## P21/m ZrSe3(001) on Cm InGa3N4(010) [wurtzite (11-20)]
ML-r²SCAN+rVV10 with HSE06 band edges results
valence offset (film less substrate): -0.09 eV